Estimates for ideal, clean interfaces

{"compound": "P63/mmc Lu(0001) on P-3m1 SrMg2Sb2(0001)", "method": "ML-predicted r2SCAN+rVV10", "remark": "this method failed a lab check: work of separation", "ideal work of separation (W_sep) [J/m²]": 1.51}
{"compound": "F-43m TiPtGe(110) on Fm-3m Mg2Sn(110)", "method": "ML-predicted r2SCAN+rVV10", "ideal work of separation (W_sep) [J/m²]": 2.01}
{"compound": "cubic LuMg(110) with a cubic NbC(100) overlayer", "method": "ML-predicted r2SCAN+rVV10", "ideal work of separation (W_sep) [J/m²]": 2.71}
{"compound": "cubic HoTl(111) with a cubic Ir(100) overlayer", "method": "ML-predicted r2SCAN+rVV10", "ideal work of separation (W_sep) [J/m²]": 4.32}
{"compound": "Fm-3m Ca(100) on P21/c Co2Al9(001)", "method": "ML-predicted r2SCAN+rVV10", "ideal work of separation (W_sep) [J/m²]": 1.92}
{"compound": "orthorhombic CdP₂(010) with a cubic CoAl(100) overlayer", "method": "ML-predicted r2SCAN+rVV10", "remark": "this method failed a lab check: work of separation", "ideal work of separation (W_sep) [J/m²]": 3.37}
{"compound": "Fm-3m SrSe(100) on Fm-3m NaF(100)", "method": "ML-predicted r2SCAN+rVV10", "ideal work of separation (W_sep) [J/m²]": 0.49}
{"compound": "cubic SrF₂(111) with a monoclinic TaAs₂(201̄) overlayer", "method": "ML-predicted r2SCAN+rVV10", "remark": "this method failed a lab check: work of separation", "ideal work of separation (W_sep) [J/m²]": 0.44}